formula, symmetry, functional, predicted bandgap [eV]
AuMo2CO2, No. 1, ML-r2SCAN meta-GGA, 0.00
V3CoPd4, No. 25, ML-r2SCAN meta-GGA, 0.00
Hf2ZrSn2C2, No. 166, ML-r2SCAN meta-GGA, 0.00
Pd2Te3, Pmmn, ML-r2SCAN meta-GGA, 0.00
KNb(PO4)2, No. 12, ML-TASK, 3.62
Fe3Cu8MoF4, P222, ML-r2SCAN meta-GGA, 0.00
Sn2WSe2, No. 194, ML-r2SCAN meta-GGA, 0.00
CaCu8Zn4, No. 139, ML-r2SCAN meta-GGA, 0.00